Rough figures, taken from calculations and perturbed at random

monoclinic Ga2O3, H–vacancy defect pair (H_i–V_O)
functional: approximate HSE06
remark: the atom fills the vacancy
(+3/+1) defect level above the top of the valence band: 2.07 eV

rutile TiO2, As_i diffusion, 5+ charge state
functional: approximate r2SCAN
remark: The test that the top is a first-order saddle didn't settle
barrier to migration in the [0 0 1] direction: 0.74 eV

monoclinic ZrO2, N–Mg defect pair (NO–MgZr)
functional: approximate HSE06
remark: the host may rearrange around N_O(+3)
E_b for (Mg_Zr–N_O)^{•} from Mg_Zr′′ + N_O^{•••} (positive means attraction): 2.57 eV

La2O3 (P-3m1), As migration by the interstitial mechanism, hexagonal, charge +3
functional: approximate r2SCAN
remark: The lowest form's or the saddle's largest moves, in the smaller cell and then in HSE06, add up to over 0.8 Å, so HSE06's value is less sure
migration energy for two-dimensional diffusion in the (0 0 1) plane: 2.06 eV

ordered Hf0.5Zr0.5O2 (Pc), W–Si defect pair (WHf–SiHf), atomically ordered alloy
functional: approximate HSE06
E_b for (Si_Hf–W_Hf)^{•••} from Si_Hf^{•} + W_Hf^{••} (positive means attraction): 0.57 eV

ZnGaInO4 (P2/m), vacancy–N defect pair (VGa–NO), atomically ordered alloy
functional: approximate HSE06
remark: the host may rearrange around N_O–v_Ga(+4); N_O–v_Ga(+4) may not be converged; N_O(+4) may not be converged; the host may rearrange around v_Ga(0); v_Ga can rearrange into a lower defect
E_b for (N_O–V_Ga)^{••••} from N_O^{••••} + V_Ga^{×} (positive means attraction): 5.51 eV

α-Al2O3, Y–N defect pair (YAl–NO)
functional: approximate HSE06
E_b for (N_O–Y_Al)^{×} from N_O^{×} + Y_Al^{×} (positive means attraction): -0.22 eV

Sc2O3 (Ia-3), Y migration by the vacancy mechanism, bixbyite, on Sc's site, paired with a vacancy of Sc, charge -3
functional: approximate r2SCAN
barrier to migration in the [1 1 -1] direction: 2.19 eV

GaAs, Te–C defect pair (TeAs–CAs)
functional: approximate HSE06
E_b for E_F at the VBM (positive means attraction): 0.42 eV

4H-SiC, F–Ga defect pair (F_i–Ga_Si)
functional: approximate HSE06
remark: at or just beyond a band edge in HSE06
(+1/0) defect level above the top of the valence band: -0.22 eV

GaN, Li–Li defect pair (Li_i–Li_Ga)
functional: approximate HSE06
E_b for E_F at midgap (positive means attraction): 1.76 eV

alpha-quartz SiO2, S–Ga defect pair (SO–GaSi)
functional: approximate HSE06
remark: Ga_Si–S_O(+3) has rearranged away from the named sites; Ga_Si–S_O(+3) may not be converged; S_O(+2) may not be converged; the host may rearrange around S_O(+2)
E_b for E_F at the VBM (positive means attraction): 4.8 eV